Neural-network predictions

InP/AlGaAs (Al fraction 0.5625) heterostructure grown on GaAs(001) | ML-HSE06 with spin–orbit coupling (remark: this method failed a lab check) | electron barrier from the first layer into the second: 0.5 eV
InAs0.3125P0.6875/In0.25Al0.5Ga0.25Sb on AlSb(001) | ML-HSE06 with spin–orbit coupling (remark: this method failed a lab check) | electron barrier from the first layer into the second: 1.0 eV
InGaSb (In fraction 0.1875)/Al0.75Ga0.25As0.1875Sb0.8125 heterostructure grown on GaAs0.0625Sb0.9375(001) | ML-HSE06 with spin–orbit coupling (remark: this method failed a lab check) | electron barrier from the first layer into the second: 0.5 eV
AlGaSb (Al fraction 0.9375)/InGaSb (In fraction 0.0625) heterostructure grown on InAs(110) | ML-HSE06 with spin–orbit coupling (remark: this method failed a lab check) | electron barrier from the first layer into the second: -0.4 eV
In0.1875Al0.8125As/In0.25Ga0.75As0.8125Sb0.1875 on GaSb(001) | ML-HSE06 with spin–orbit coupling (remark: this method failed a lab check) | electron barrier from the first layer into the second: -0.7 eV
GaP/AlGaAs (Al fraction 0.9375) heterostructure grown on Ge(110) | ML-HSE06 with spin–orbit coupling (remark: this method failed a lab check) | electron barrier from the first layer into the second: 0.0 eV
Cd0.5625Mg0.4375S0.875Te0.125/MgS0.25Se0.6875Te0.0625 heterostructure grown on InP(001) | ML-HSE06 with spin–orbit coupling (remark: this method failed a lab check) | electron barrier from the first layer into the second: 0.7 eV
SiSn (Sn fraction 0.03125)/SiGe (Ge fraction 0.6875) heterostructure grown on Si0.875Ge0.125(001) | ML-HSE06 with spin–orbit coupling (remark: this method failed a lab check) | electron barrier from the first layer into the second: 0.3 eV
InAlAs (In fraction 0.5)/Al0.625Ga0.375As0.0625Sb0.9375 heterostructure grown on InAs0.5P0.5(001) | ML-HSE06 with spin–orbit coupling (remark: this method failed a lab check) | electron barrier from the first layer into the second: 0.6 eV
InAsP (P fraction 0.6875)/In0.25Al0.125Ga0.625As0.125Sb0.875 heterostructure grown on GaSb(001) | ML-HSE06 with spin–orbit coupling (remark: this method failed a lab check) | electron barrier from the first layer into the second: 0.5 eV
Al0.0625Ga0.9375As0.4375Sb0.5625/In0.5Ga0.5As0.875Sb0.125 on InP(001) | ML-HSE06 with spin–orbit coupling (remark: this method failed a lab check) | electron barrier from the first layer into the second: -0.5 eV
InAsP (P fraction 0.0625)/AlGaSb (Al fraction 0.3125) heterostructure grown on InAs0.5P0.5(001) | ML-HSE06 with spin–orbit coupling (remark: this method failed a lab check) | electron barrier from the first layer into the second: 1.2 eV
InGaAs (In fraction 0.5)/MgSe heterostructure grown on AlAs(110) | ML-HSE06 with spin–orbit coupling (remark: this method failed a lab check) | electron barrier from the first layer into the second: 0.7 eV
In0.6875Ga0.3125As/In0.8125Al0.1875As0.5P0.5 on GaAs(001) | ML-HSE06 with spin–orbit coupling (remark: this method failed a lab check) | electron barrier from the first layer into the second: 0.4 eV
GaP/ZnMgSe (Zn fraction 0.6875) heterostructure grown on GaAs(001) | ML-HSE06 with spin–orbit coupling (remark: this method failed a lab check) | electron barrier from the first layer into the second: 0.1 eV
In0.5625Ga0.4375As0.875P0.125/Al0.625Ga0.375As0.25Sb0.75 heterostructure grown on InAs(001) | ML-HSE06 with spin–orbit coupling (remark: this method failed a lab check) | electron barrier from the first layer into the second: 1.1 eV
InGaAs (In fraction 0.9375)/GaAs heterostructure grown on GaAs(001) | ML-HSE06 with spin–orbit coupling (remark: this method failed a lab check) | electron barrier from the first layer into the second: 0.6 eV
InGaN (In fraction 0.3125)/InAlN (In fraction 0.1875) heterostructure grown on AlN(0001) | ML-HSE06 with spin–orbit coupling (remark: this method failed a lab check) | electron barrier from the first layer into the second: 1.1 eV
ZnCdSe (Zn fraction 0.875)/Zn0.5625Mg0.4375S0.3125Se0.5Te0.1875 heterostructure grown on GaP(001) | ML-HSE06 with spin–orbit coupling (remark: this method failed a lab check) | electron barrier from the first layer into the second: 0.1 eV
CdS0.875Se0.125/ZnSe0.5Te0.5 on ZnSe(110) | ML-HSE06 with spin–orbit coupling (remark: this method failed a lab check) | electron barrier from the first layer into the second: 1.0 eV
GaAsP (P fraction 0.1875)/AlGaAs (Al fraction 0.375) heterostructure grown on GaAs(001) | ML-HSE06 with spin–orbit coupling (remark: this method failed a lab check) | electron barrier from the first layer into the second: 0.2 eV
In0.5Ga0.5As0.4375Sb0.5625/GaAs heterostructure grown on GaAs(001) | ML-HSE06 with spin–orbit coupling (remark: this method failed a lab check) | electron barrier from the first layer into the second: 0.1 eV
In0.125Ga0.875As0.6875P0.3125/GaAsP (P fraction 0.5) heterostructure grown on GaAs(001) | ML-HSE06 with spin–orbit coupling (remark: this method failed a lab check) | electron barrier from the first layer into the second: 0.2 eV
In0.875Al0.125As0.375P0.625/ZnMgSe (Zn fraction 0.0625) heterostructure grown on InAs0.125P0.875(001) | ML-HSE06 with spin–orbit coupling (remark: this method failed a lab check) | electron barrier from the first layer into the second: 0.7 eV